Surrogate-model predictions

At the ML-predicted HSE06 hybrid DFT level, F on N's site next to interstitial Li in wurtzite GaN (P63mc) (remark: shallow levels aren't counted) shows a transition level above valence band (+3/+1) of 1.96 eV. At the ML-predicted HSE06 hybrid DFT level, C on La's site next to Sr on La's site in hexagonal La2O3 (P-3m1) shows a binding energy (positive if they attract) (C_La(+2) + Sr_La(0) → C_La–Sr_La(+2)) of 0.9 eV. According to ML-estimated HSE06 hybrid DFT, the Li–N complex (Li_Sr–Nᵢ) in antiferrodistortive SrTiO₃ has a binding energy (positive if they attract) (between neutral defects) of 2.23 eV. According to ML-predicted r2SCAN meta-GGA, P migration by the vacancy mechanism in ZnO (P63mc) (wurtzite, on Zn's site, paired with a vacancy of Zn, charge +1) has a migration barrier of 2.88 eV. According to surrogate HSE06 hybrid DFT, the Li–N complex (Li_Al–N_O) in sapphire (Al₂O₃) (remark: shallow levels aren't counted) has a transition level above valence band (+1/0) of 2.13 eV. At the surrogate HSE06 hybrid DFT level, the P–Sb complex (P_C–Sb_C) in 4H-SiC shows a binding energy (positive if they attract) (between neutral defects) of -0.32 eV. According to ML-HSE06 hybrid DFT, Cr migration by the interstitial mechanism in BN (F-43m) (zinc-blende, charge 0) has a migration barrier of 2.05 eV. At the ML-predicted r2SCAN meta-GGA level, Tiᵢ diffusion in GaSb (F4̄3m) (zinc-blende, q = 0) shows a migration barrier of 1.13 eV. According to ML-predicted HSE06 hybrid DFT, Be on W's site next to Sb on W's site in 2H-WSe2 (P63/mmc) has a binding energy (positive if they attract) (between neutral defects) of 0.63 eV. According to estimated HSE06 hybrid DFT, an O interstitial adjacent to a B-for-Cu substitution in red copper oxide (Pn-3m) (remark: shallow levels aren't counted) has a transition level above valence band (+2/+1) of 0.22 eV. At the ML-HSE06 hybrid DFT level, the Se–Zr complex (Se_O–Zr_Hf) in m-HfO₂ shows a binding energy (positive if they attract) (between neutral defects) of 0.06 eV. According to estimated HSE06 hybrid DFT, the Ca–P complex (Ca_In–P_O) in bixbyite In₂O₃ (Ia3̄) has a binding energy (positive if they attract) (Ca_In(-1) + P_O(+1) → Ca_In–P_O(0)) of 0.64 eV. According to estimated HSE06 hybrid DFT, the Na–Fe complex (Na_Ge–Feᵢ) in rutile GeO₂ (remark: shallow levels aren't counted) has a transition level below conduction band (+2/+1) of 3.39 eV. At the estimated HSE06 hybrid DFT level, the Al–P complex (Al_Si–P_O) in Si₂N₂O (Cmc2₁) shows a binding energy (positive if they attract) (Al_Si(-1) + P_O(+1) → Al_Si–P_O(0)) of 0.98 eV. According to ML-estimated HSE06 hybrid DFT, the Si–Ta complex (Si_Ga–Ta_In) in CuAu-I ordered In₀.₅Ga₀.₅As (P4̄m2) (atomically ordered alloy) (remark: shallow levels aren't counted) has a transition level below conduction band (+3/+2) of 0.54 eV. At the ML-HSE06 hybrid DFT level, the Cl–Te complex (Cl_O–Te_O) in monoclinic ZrO₂ shows a binding energy (positive if they attract) (Fermi level at the host's own trapped hole's level) of -0.98 eV. According to ML-HSE06 hybrid DFT, the Hf–Se complex (Hf_Si–Se_O) in alpha-quartz SiO₂ (P3₂21) (remark: shallow levels aren't counted) has a transition level above valence band (+3/+2) of 0.46 eV. At the estimated HSE06 hybrid DFT level, interstitial Be next to interstitial C in wurtzite AlN (P63mc) (remark: shallow levels aren't counted) shows a transition level above valence band (+1/0) of 2.31 eV. According to surrogate HSE06 hybrid DFT, Fe on Al's site next to Nb on La's site in rhombohedral LaAlO3 (R-3c) has a binding energy (positive if they attract) (Fe_Al(+1) + Nb_La(+2) → Fe_Al–Nb_La(+3)) of 0.02 eV. According to surrogate HSE06 hybrid DFT, Al on Zn's site next to interstitial Cu in zinc-blende ZnS (F-43m) (remark: shallow levels aren't counted) has a transition level above valence band (+2/0) of 2.32 eV. According to estimated HSE06 hybrid DFT, Fe on Sn's site next to a vacancy of Sn in rutile SnO2 (P42/mnm) has a binding energy (positive if they attract) (Fe_Sn(0) + v_Sn(-3) → Fe_Sn–v_Sn(-3)) of 0.97 eV. According to estimated HSE06 hybrid DFT, the F–Li complex (Fᵢ–Liᵢ) in diamond cubic Si (Fd3̄m) has a binding energy (positive if they attract) (Fermi level at mid-gap) of 0.42 eV. According to ML-predicted HSE06 hybrid DFT, Li on Ga's site next to N on As's site in zinc-blende GaAs (F-43m) (remark: shallow levels aren't counted) has a transition level below conduction band (0/-1) of 1.29 eV. According to surrogate HSE06 hybrid DFT, the Li–Sn complex (Li_In–Sn_In) in zincblende InP (F4̄3m) has a binding energy (positive if they attract) (Li_In(-1) + Sn_In(+1) → Li_In–Sn_In(0)) of 0.37 eV. According to ML-estimated HSE06 hybrid DFT, Sc on Mg's site next to interstitial C in MgO (Fm-3m) (remark: shallow levels aren't counted) has a transition level below conduction band (+5/+3) of 5.62 eV. According to ML-predicted r2SCAN meta-GGA, Taᵢ diffusion in ZnSe (F4̄3m) (zinc-blende, q = +1) has a migration barrier of 1.18 eV. According to ML-predicted r2SCAN meta-GGA, Crᵢ diffusion in BAs (F4̄3m) (zinc-blende, q = 0) has a migration barrier of 1.43 eV. At the ML-HSE06 hybrid DFT level, the Al–Al complex (Al_Mo–Al_Mo) in 2H-MoS₂ (P6₃/mmc) (remark: shallow levels aren't counted) shows a transition level above valence band (-1/-2) of 0.28 eV. At the surrogate HSE06 hybrid DFT level, the C–Na complex (C_O–Na_Ti) in anatase TiO₂ (remark: shallow levels aren't counted) shows a transition level above valence band (+1/-1) of 3.46 eV. According to estimated HSE06 hybrid DFT, the F–Ti complex (F_O–Ti_Zr) in ordered Hf₀.₅Zr₀.₅O₂ (Pc) (atomically ordered alloy) (remark: shallow levels aren't counted) has a transition level above valence band (+1/0) of 3.48 eV. According to ML-HSE06 hybrid DFT, the In–O complex (In_Ge–O_Ge) in diamond-cubic Ge (remark: shallow levels aren't counted) has a transition level above valence band (0/-1) of 0.57 eV. According to surrogate HSE06 hybrid DFT, the Mo–Zn complex (Mo_Ga–Zn_Ga) in beta-Ga₂O₃ (C2/m) (remark: shallow levels aren't counted) has a transition level above valence band (+2/+1) of 1.75 eV.